Please note that all values here are machine-learned estimates of the indicated method's results, not actual calculations or measurements. Some random noise has been added.

Density functional theory with surrogate HSE06 puts the neutral complex binding energy for rock-salt MgO with S occupying one O site sitting right next to substitutional Cr on the Mg site at 0.6 eV.
Within surrogate HSE06, the defect binding energy (pair and separate parts all uncharged, positive means bound) for Al2O3 (R-3c) with interstitial Na sitting right next to S substituting for O comes to -0.24 eV.
For the binding energy (cost of moving the two defects far apart, all species neutral) of the nearest-neighbour pair of a vacant O site and As occupying one Al site in θ-Al2O3, surrogate HSE06 yields about 3.5 eV.
In the surrogate HSE06 description of Hf0.5Zr0.5O2 in hafnia's polar orthorhombic form, with Hf and Zr in alternate (001) planes containing a single Te atom replacing O and Zn substituting for Hf as nearest neighbours, the binding energy (separated minus paired, all defects neutral) is 4.16 eV.
Question: For the nearest-neighbour pair of F at a site normally held by O and an extra Cr atom between lattice sites in monoclinic ZrO2, what is the binding energy (energy released when two neutral defects form a neutral pair) in surrogate HSE06? Answer: -0.22 eV.
Within surrogate HSE06, the neutral-pair binding energy (positive when the pair is more stable than its separate neutral parts) for the B interstitial paired with substitutional Se on the O site at nearest-neighbour distance in rutile TiO2 comes to about -0.2 eV.
The surrogate HSE06 binding energy (drop in energy from two distant neutral defects to one neutral pair) for vanadium at an interstitial site with Al at a site normally held by Ga as its nearest neighbour in zinc-blende GaSb is 0.8 eV.
Our surrogate HSE06 estimate of the defect-pair binding energy for the O interstitial next to a single As atom replacing Zr in ZrSiO4 (I41/amd) (remark: all defects neutral) is 3.41 eV.
The surrogate HSE06 functional places the binding energy (separated minus paired, all defects neutral) for one Zn atom in an interstitial position as a nearest neighbour of one Zr atom in an interstitial position in CaF2 at -0.48 eV.
Applied to an interstitial N atom directly beside the Nb_i defect in Sc2O3, surrogate HSE06 gives the neutral-pair binding energy as 5.57 eV.
If you need the pairing energy (isolated neutral defects minus neutral pair, positive if bound) for interstitial N paired with F on the O sublattice at nearest-neighbour distance in HfO2 (P21/c), surrogate HSE06 gives 3.4 eV.
The pair binding energy (energy of the isolated neutral defects minus that of the neutral pair) for Sc substituting for C and a single Mg atom replacing C side by side in C (Fd-3m), according to surrogate HSE06, is 4.9 eV.
For the first-neighbour pair formed by Bi at a site normally held by O and interstitial Ti in HfZrO4 (Pc) (remark: all defects neutral), the pair binding energy at the surrogate HSE06 level of theory is 2.7 eV.
